Compound, Space group, Method, Formation energy [eV per atom]
C10H8CaO11Ni, "P2/c, monoclinic", ML-r²SCAN+rVV10, -1.0